Output of a DFT surrogate for materials that may not exist.

ML-r2SCAN+rVV10 with HSE06 band edges run on YZn (110) contact on Sb2S3 (100) (remark: this method failed a lab check) finished: Schottky barrier height for electrons = 0.48 eV
ML-r2SCAN+rVV10 run on triclinic Tl(H2Se)(SeH) (No. 2) finished: estimated band-gap energy = 1.76 eV
ML-DFT (r2SCAN) run on largely disordered Hf3Ni/amorphous ZrO2 (remark: a learned potential made the glass) finished: work of adhesion Wad for rigid separation = 4.64 J m-2
ML-DFT (r2SCAN) run on tetragonal Zr2RhAg3(110) slab (No. 99) finished: work function φ = 4.26 eV
ML-DFT (r2SCAN) run on TiRuSbO6 (P42nm), at 300 K finished: isotopically pure κph = 21.3 W/(m K)
ML-r2SCAN+rVV10 run on trigonal NbS2 (niobium disulphide) (No. 164), (0001) surface plane finished: work function φ = 5.41 eV
ML-RPBE run on TbNb4O8 (P63/mmc), (0001) surface finished: CO adsorption energy using the revised PBE functional of Hammer, Hansen and Nørskov = -0.73 eV
ML-DFT (r2SCAN) run on monoclinic AlGaO3(010) slab (No. 14) finished: surface formation energy = 1.50 J m-2
ML-DFT (r2SCAN) run on Ti3Lu/amorphous HfO2, interfacial oxygen 7 nm⁻² (remark: a learned potential made the glass; this method failed a lab check) finished: gate electrode EWF = 3.39 eV
ML-r2SCAN+U run on monoclinic Ba3YU2O9(111) slab (No. 8), from the bulk band edges finished: ionization potential (IP) = 2.87 eV
ML-DFT (r2SCAN) run on tetragonal ScCoPdGa (No. 115) finished: G-modulus = 61 GPa
ML-DFT (r2SCAN) run on Li3Ra2TaN4 (C2/c), neutral N vacancy, N-rich finished: E_form = 3.83 eV